| Formula | Space group | Functional | Remark | Result |
|---|---|---|---|---|
| La2AlGa2Cu7Pd2 | P3m1 | ML-r²SCAN | - | E_form -0.38 eV atom⁻¹ |
| amorphous Nb–B–Na–O (14 at.% Nb, 13.6 at.% B, 11.3 at.% Na and 61.1 at.% O) | - | ML-r²SCAN | a learned potential made the glass | εs 10.8 |